# Neural-network predictions for real and hypothetical materials (not calculations)

With ML-r²SCAN, we obtain for TiHfAs (P-62m) a plasma frequency of 2.34 eV. Calculations on Zn2CdSrGe2 (P-3m1) with ML-r²SCAN yield a plasma frequency of 2.94 eV. With ML-PBEsol, from the Fermi surface, we obtain for Rh2Sc3Ge4 (C2/m) a mean plasma frequency of 2.87 eV. With ML-r²SCAN, we obtain for Ti3Sc3B6N2 (I212121) a plasma energy in r2SCAN of 2.82 eV. With ML-r²SCAN, we obtain for W3Os4MoN2 (R-3m) a plasma frequency of 4.41 eV. With ML-r²SCAN, we obtain for Ba2NiGeIr2Pt2 (Cm) a plasma frequency of 2.43 eV. Calculations on Ba8La2Y2In3Ag (P1) with ML-r²SCAN yield a plasma frequency of 1.19 eV. With ML-r²SCAN, we obtain for In2AgCuV2Zr2 (P-4m2) a plasma frequency of 1.95 eV. Calculations on La4Ni3Ir (Pmm2) with ML-r²SCAN yield a plasma energy in r2SCAN of 3.92 eV. Calculations on Sn3Co2In6Mg5 (Immm) with ML-r²SCAN yield a plasma frequency of 3.62 eV. With ML-r²SCAN, we obtain for CuIr4Y2Si3 (P-4m2) a plasma frequency of 3.65 eV. Calculations on TaTe4P12 (Im-3) with ML-r²SCAN yield a plasma frequency of 1.96 eV. With ML-r²SCAN, we obtain for Sr2Rh3Sb (Cm) a plasma energy in r2SCAN of 2.61 eV. With ML-r²SCAN, we obtain for Pd6MnTa (P4/mmm) a plasma energy in r2SCAN of 3.16 eV. With ML-r²SCAN, we obtain for Pd2CuAl5Zr9 (P-6) a plasma frequency of 2.41 eV. With ML-r²SCAN, we obtain for BaLa14Y7Sc2Ge24Rh32 (P-1) a plasma frequency of 2.02 eV.